Surrogate-model predictions

bixbyite Sc2O3, 1NN complex of one N atom in an interstitial position with an extra Cr atom between lattice sites; estimated HSE06; defect-pair binding energy for Cr_i(+2) + N_i(+1) → Cr_i–N_i(+3): 0.25 eV
α-Al2O3 in R-3c, interstitial Li paired with the Ti_Al substitutional defect at nearest-neighbour distance; estimated HSE06; neutral complex dissociation energy: 2.76 eV
AlAs, W interstitial carrying total charge 0, zinc-blende; estimated r2SCAN; migration enthalpy: 1.51 eV
monoclinic HfO2 in P21/c, nearest-neighbor pair of a Cu_i interstitial and substitutional tantalum on the hafnium sublattice; ML-HSE06; reaction energy gain for Ta_Hf(+1) + Cu_i(+2) → Ta_Hf–Cu_i(+3): -0.36 eV
cubic Y2O3 in Ia-3, nearest-neighbor pair of a nickel interstitial and chlorine on the oxygen site; ML-HSE06; energy gain upon Cl_O(+1) + Ni_i(+3) → Cl_O–Ni_i(+4): -0.64 eV
hexagonal La2O3, Mn_La substitution next to an extra, interstitial nitrogen atom; surrogate HSE06; binding energy of the complex formed via Mn_La(-1) + N_i(0) → Mn_La–N_i(-1): 0.93 eV
C in Fd-3m, complex of S substituting for C and a Cu interstitial; surrogate HSE06 (remark: shallow levels aren't counted); transition level above valence band (+1/0): 3.61 eV
bulk 2H-MoS2, substitutional Lu on the Mo site next to a vacant S site; ML-HSE06; binding energy (positive if they attract) (Lu_Mo(-1) + v_S(-1) → Lu_Mo–v_S(-2)): -0.2 eV
zinc-blende GaAs in F-43m, Ti_Ga-Zr_Ga pair; ML-estimated HSE06 (remark: shallow levels aren't counted); ε(+2/+1) referenced to the valence band edge: 0.39 eV
bixbyite In2O3, Al in place of one In atom paired with Li substituting for In; ML-predicted HSE06; binding energy for all-neutral constituents: 0.38 eV
ZnSe, diffusing Ta interstitials in the +3 charge state, zinc-blende; surrogate r2SCAN; long-range migration barrier: 1.38 eV
4H-SiC in P63mc, O_C substitutional defect directly beside In at a site normally held by Si; estimated HSE06 (remark: shallow levels aren't counted); 0/-1 level, VBM-referenced: 2.77 eV
hafnon (HfSiO4), N on O's site next to W on Hf's site; surrogate HSE06; energy lowering upon pairing, N_O(0) + W_Hf(+2) → N_O–W_Hf(+2): 0.48 eV
GeO2 in P42/mnm, interstitial cobalt diffusion, rutile, charge +3; ML-estimated HSE06; migration barrier: 1.93 eV
bulk 2H-WS2, Mn_i defect in the first coordination shell of the Ba-on-W substitution; estimated HSE06 (remark: shallow levels aren't counted); energy of the +1/0 transition below the conduction band bottom: 1.32 eV
beta-Ga2O3 in C2/m, Na substituting for Ga next to Ta occupying one Ga site; estimated HSE06; binding energy (positive if they attract) (Na_Ga(0) + Ta_Ga(+2) → Na_Ga–Ta_Ga(+2)): 0.57 eV
zircon, ZrSiO4, Ge_Zr-La_Si pair; estimated HSE06 (remark: shallow levels aren't counted); location of ε(0/-1) above the valence band edge: 1.6 eV
GaP in F-43m, interstitial Ag diffusion, zinc-blende, charge +2; ML-estimated r2SCAN; migration barrier: 0.5 eV
diamond cubic Si in Fd-3m, interstitial Be next to interstitial O; surrogate HSE06; binding energy for Be_i(0) + O_i(0) → Be_i–O_i(0): 0.74 eV
CaF2 in Fm-3m, first-neighbour pair formed by the S_F substitutional defect and S substituting for F; ML-predicted HSE06; binding energy (positive if they attract) (S_F(+1) + S_F(+2) → S_F–S_F(+3)): 2.65 eV
AlN, Re atom at an interstitial site in the +2 charge state, wurtzite; ML-predicted r2SCAN; migration barrier: 2.08 eV
wurtzite ZnO, nearest-neighbour configuration of the Mo-on-Zn substitution and interstitial Mn; ML-estimated HSE06 (remark: shallow levels aren't counted); thermodynamic +2/+1 level above the valence band: 1.57 eV
ZnS in F-43m, vacancy-assisted Ta on Zn sites (with V_Zn) in the +1 charge state, zinc-blende; ML-predicted r2SCAN; migration energy: 1.73 eV
sinoite (Si$_2$N$_2$O), complex formed by vanadium at an interstitial site and an oxygen-site vacancy; surrogate HSE06 hybrid DFT; complex binding energy for (V$_{O}$–vanadium$_{i}$) (q = 0) formed from V$_{O}$ (q = 0) + vanadium$_{i}$ (q = 0) (positive = bound): 1.91 eV
cubic BN, extra, interstitial H atom beside an Y_B substitution; estimated HSE06; binding energy of the pair in charge state -1: 0.87 eV
HfZrO4 in Pc, 1NN complex of substitutional Sr on the Hf site with As at a site normally held by Zr, an ordered alloy; ML-estimated HSE06 (remark: shallow levels aren't counted); transition level for +1/-1 relative to the VBM: 1.2 eV
SiGe, ordered as zinc blende (the real alloy is random), single Ge vacancy next to substitutional Sn on the Ge site; ML-predicted HSE06; stabilization energy of the pair in Sn_Ge(0) + v_Ge(0) → Sn_Ge–v_Ge(0): 0.46 eV
In0.5Ga0.5As, with In and Ga in alternate (001) planes (the real alloy is mostly random), Ca-on-Ga substitution directly beside the O interstitial; surrogate HSE06; equilibrium binding energy at the valence band's top: 0.23 eV
crystalline InGaZnO4, with Ga and Zn ordered in rows, one Si atom in place of a host Zn atom immediately neighbouring B at a site normally held by In; ML-HSE06; binding energy (positive if they attract) (between neutral defects): 0.35 eV
rutile tin dioxide, vanadium interstitial migration, q = +1; ML-r²SCAN; migration barrier: 1.02 eV
rhombohedral LaAlO3 in R-3c, 1NN complex of one Co atom in an interstitial position with substitutional Ag on the La site; surrogate HSE06 (remark: shallow levels aren't counted); transition level above valence band (0/-1): 3.01 eV
rock-salt TiN, Ag on the N site paired with a N vacancy; ML-predicted r2SCAN; long-range migration barrier: 3.63 eV